Estimates, from a fitted model

# ML-estimated band gap energy [electronvolts]; ML-estimated Debye temperature [K]; ML-estimated volume modulus [gigapascals]
Sn$_{3}$PO$_{5}$Cl: 3.42 223 21.6
SrHf$_{0.4}$Ti$_{0.6}$O$_{3}$: 3.37 493 159
Cu$_{2}$MnCl$_{2}$O$_{7}$: 2.32 294 37.9
Sr3Bi2Te2Se0.2S3.8: 0.86 214 42.6
Tb$_{0.01}$Bi$_{0.99}$AsO$_{4}$ (space group I4$_{1}$/amd): 3.66 324 125
ReSO (space group P$\bar{1}$): 1.22 413 173
Ti$_{3}$Pr$_{2}$Li$_{2}$O$_{10}$: 3.48 536 134
BaYF7: 3.37 282 53
KFeW$_{2}$O$_{8}$: 2.50 271 41.0
BaAg$_{1.9}$Li$_{0.1}$SnS$_{4}$: 1.82 194 38.6
Nd$_{3}$Mo$_{0.98}$Te$_{0.02}$Cl$_{3}$O$_{6}$: 3.12 333 96
Mn3ZnNb2S9: 1.28 307 64
Bi$_{1.23}$Sb$_{0.77}$Te$_{2}$S: 0.30 176 41.5
Zr0.04Sn0.96S: 1.09 225 35.1
CdSmRbO$_{3}$: 3.68 308 86
In$_{6}$Mg$_{3}$Ge$_{2}$Sb$_{8}$Te$_{26}$: 0.61 173 30.7
Ca$_{2}$MgLa$_{2}$O$_{6}$: 5.34 460 116
PS$_{2}$: 3.14 205 13.0
Sn$_{2}$Pr$_{3}$S$_{8}$Br: 1.87 251 55
CsO$_{8}$Se$_{3}$Y: 4.59 238 27.8
AgGa$_{2}$KS$_{4}$: 2.74 236 37.2
RbCuIrS3: 0.99 220 47.1
BaFe$_{0.04}$Bi$_{0.96}$ClO$_{2}$: 3.08 201 43.0
CeN0.05O1.95 (space group Fm-3m): 3.22 448 200
BaPrSe3Au: 1.94 193 47.8
Bi$_{0.9}$Sr$_{0.1}$B$_{3}$O$_{6}$: 4.43 362 36.6
BiOBr$_{0.08}$I$_{0.92}$: 1.72 147 36.5
InBa$_{2}$Li$_{2}$Sb$_{3}$: 0.58 212 32.7
TbCrAgSe3: 0.89 212 60
RuRb$_{2}$Na$_{2}$O$_{4}$: 1.06 281 44.7
Hg$_{5}$I$_{6}$Br$_{2}$Cl$_{2}$: 2.77 95.2 14.2
HgGd$_{2}$O$_{4}$: 3.59 268 111